Surrogate-model predictions

Within surrogate HSE06, the nearest-neighbour configuration of interstitial F and a single B atom replacing C in diamond is found to have a pair binding energy (B_C(-1) + F_i(-1) → B_C–F_i(-2)) of -1.4 eV.
Sc on Sr's site next to interstitial Mn in tetragonal SrTiO3 was studied in estimated HSE06, where its binding energy (positive if they attract) (Sc_Sr(+1) + Mn_i(+2) → Sc_Sr–Mn_i(+3)) equals 0.36 eV.
Vanadium in an interstitial position neighboring a B atom occupying a Ga lattice site in α-GaN was studied in estimated hybrid DFT (HSE06), where its complex binding energy (B_{Ga}⁰ + vanadiumᵢ⁺¹ -> (B_{Ga}-vanadiumᵢ)⁺¹, positive means attraction) equals 1.41 eV.
Within surrogate HSE06, Te substituting for O adjacent to Be occupying one Zn site in wurtzite ZnO is found to have a stabilization energy of the pair in Be_Zn(+1) + Te_O(+2) → Be_Zn–Te_O(+3) of 1.17 eV.
Within surrogate HSE06, a Be atom at an interstitial site beside Ti in place of one Si atom in β-Si3N4 is found to have a binding energy when E_F lies at the conduction band's bottom of 0.37 eV.
A La_Hf substitution paired with an extra, interstitial Mn atom in HfO2 [Pca21] was studied in ML-predicted HSE06, where its binding energy (positive if they attract) (La_Hf(-1) + Mn_i(0) → La_Hf–Mn_i(-1)) equals 0.27 eV.
Within ML-r2SCAN, the Cu interstitial carrying total charge 0 in HfSiO4 [I41/amd] (zircon-type) is found to have a rate-limiting migration barrier of 0.17 eV.
Within estimated HSE06, P on N's site next to Ti on Al's site in wurtzite AlN [P63mc] is found to have a binding energy for P_N(0) + Ti_Al(-1) → P_N–Ti_Al(-1) of 0.55 eV.
Within estimated HSE06, an empty Ce lattice site adjacent to Si on the Ce sublattice in ceria (CeO2) [Fm-3m] is found to have a complex binding energy, Si_Ce(0) + v_Ce(+1) → Si_Ce–v_Ce(+1) of 0.79 eV.
Within ML-HSE06, Si(O) diffusing via V(O) in charge state 0 in Al2O3 [R-3c] (corundum) is found to have an activation energy for migration of 3.37 eV.
Within surrogate HSE06, the Na_Zr-Sc_Hf pair in HfZrO4 [Pc] (an ordered alloy) is found to have an energy lowering upon pairing, Na_Zr(+1) + Sc_Hf(0) → Na_Zr–Sc_Hf(+1) of 0.86 eV.
Within ML-estimated r2SCAN, Ga(i) with charge +1 in AlAs [F-43m] (zinc-blende) is found to have a migration energy of 1.2 eV.
Be on In's site next to Ca on Ga's site in crystalline InGaZnO4, with Ga and Zn ordered in rows was studied in ML-estimated HSE06 (remark: shallow levels aren't counted), where its transition level above valence band (+1/0) equals 0.45 eV.
Interstitial N diffusion in InP [F-43m] (zinc-blende, charge -3) was studied in ML-HSE06, where its hopping barrier for long-range diffusion equals 1.64 eV.
Interstitial Cu beside a Zr atom occupying a Zn site in zinc-blende ZnSe was studied in estimated HSE06, where its binding energy of the 0 complex equals 0.72 eV.
The 1NN complex of an interstitial Cu atom with interstitial Cr in alpha-quartz SiO2 [P3221] was studied in surrogate HSE06, where its energy lowering upon pairing, Cr_i(+1) + Cu_i(+1) → Cr_i–Cu_i(+2) equals -0.77 eV.
Within ML-predicted HSE06, C on Al's site next to In on La's site in rhombohedral LaAlO3 [R-3c] is found to have a neutral binding energy of 0.32 eV.
Pd on the C site paired with a vacancy on the C site in 4H-SiC [P63mc] was studied in ML-estimated HSE06, where its binding energy (positive if they attract) (Pd_C(0) + v_C(0) → Pd_C–v_C(0)) equals 2.85 eV.
Within estimated HSE06, a complex of a Fe atom occupying an In site and W replacing an In atom in bixbyite In2O3 [Ia-3] (remark: shallow levels aren't counted) is found to have a transition level for +3/+2 relative to the VBM of 1.25 eV.
Within surrogate HSE06, a nearest-neighbor pair of a copper interstitial and scandium substituting for silicon in Si-I (remark: shallow levels aren't counted) is found to have a +1/0 charge-state transition energy above the VBM of 0.08 eV.
A Ge atom occupying a Ga site next to a Si_Ga substitution in cubic GaAs was studied in ML-HSE06, where its pair binding energy at total charge +2 equals -0.29 eV.
Within ML-predicted HSE06, F migration by the interstitial mechanism in Ge [Fd-3m] (diamond-cubic, charge +1) is found to have a migration barrier of 1.52 eV.
The 1NN complex of one Fe atom in place of a host Sn atom with the H_i defect in rutile SnO2 was studied in surrogate HSE06, where its complex binding energy with E_F at the valence band's top equals -0.47 eV.
Within estimated HSE06, N at a site normally held by O immediately neighbouring the H interstitial in wurtzite BeO (remark: shallow levels aren't counted) is found to have a transition level for 0/-2 relative to the VBM of 7.39 eV.
Ti in place of one Mo atom next to a W_Mo substitution in bulk 2H-MoS2 was studied in ML-HSE06, where its binding energy of the neutral pair equals -0.13 eV.
Within estimated r2SCAN, interstitial Pd diffusion in BN [F-43m] (zinc-blende, charge 0) is found to have a migration barrier of 1.11 eV.
Within estimated HSE06, Mn substituting Cd and migrating via a Cd vacancy in charge state -2 in zinc-blende CdTe is found to have an energy barrier for diffusion (excluding formation) of 1.27 eV.
Be in place of one Ca atom paired with a Zr atom occupying a Ca site in CaF2 [Fm-3m] was studied in surrogate HSE06, where its complex binding energy for total charge 0 equals 0.96 eV.
Within ML-estimated r2SCAN, As_i(+1) in WS2 (bulk 2H) is found to have a rate-limiting migration barrier of 0.78 eV.
Within ML-predicted HSE06, Hf on Y's site next to Nb on Y's site in bixbyite Y2O3 is found to have a binding energy at E_F = mid-gap of -0.29 eV.
Within ML-HSE06, B substituting for La with N occupying one O site as its nearest neighbour in hexagonal La2O3 is found to have a binding energy when E_F lies at the conduction band's bottom of 0.2 eV.
A Li interstitial beside a P_Si substitution in Si2N2O [Cmc21] was studied in ML-estimated HSE06, where its energy released by the reaction P_Si(-1) + Li_i(-1) → P_Si–Li_i(-2) equals 1.91 eV.